Surrogate-model predictions

- β-Si3N4 (space group P63/m), substitutional La on the Si sublattice beside Al in place of one Si atom: estimated HSE06 neutral binding energy 0.77 eV
- bixbyite Sc2O3, Sc at an interstitial site directly beside an interstitial Li atom: ML-predicted HSE06 pair binding energy (Li_i(0) + Sc_i(0) → Li_i–Sc_i(0)) 0.93 eV
- BN (space group F-43m), Zn_B-Zn_B pair: estimated HSE06 neutral binding energy 0.48 eV
- wurtzite ZnO, N at a site normally held by O with the S-on-O substitution as its nearest neighbour: surrogate HSE06 association energy for N_O(+1) + S_O(0) → N_O–S_O(+1) 0.74 eV
- zircon-type ZrSiO4, nearest-neighbour pair of Ta on the Zr sublattice and the Na_Si substitutional defect: surrogate HSE06 binding energy (positive if they attract) (between neutral defects) 4.61 eV
- rhombohedral LaAlO3, C_La substitution next to a V_O vacancy: ML-HSE06 binding energy (Fermi level at the conduction band's bottom) 1.06 eV
- zinc-blende SiGe (space group F-43m), N_Si-Sc_Si complex, an ordered alloy: ML-predicted HSE06 binding energy, neutral complex from neutral partners 1.11 eV
- wurtzite AlN (space group P63mc), first-neighbour pair formed by one Zn atom in place of a host Al atom and one As atom in place of a host N atom: surrogate HSE06 binding energy (positive if they attract) (As_N(+3) + Zn_Al(0) → As_N–Zn_Al(+3)) 2.44 eV
- c-Si, titanium replacing a silicon atom beside a selenium atom occupying a silicon site: ML-HSE06 binding energy (attraction positive) for Se_Si(+1) + Ti_Si(0) → Se_Si–Ti_Si(+1) 0.63 eV
- 4H-SiC, nearest-neighbour configuration of a vacancy left by a missing C atom and Ga substituting for C: ML-estimated HSE06 pair binding energy (Ga_C(0) + v_C(+2) → Ga_C–v_C(+2)) 1.42 eV
- CaF2 (space group Fm-3m), Zn at a site normally held by Ca as a nearest neighbour of the Zr-on-Ca substitution: ML-HSE06 E_B (neutral) 1.21 eV
- monoclinic HfO2, Si on O's site next to Zr on Hf's site: ML-estimated HSE06 defect-pair binding energy for Si_O(-2) + Zr_Hf(0) → Si_O–Zr_Hf(-2) 0.19 eV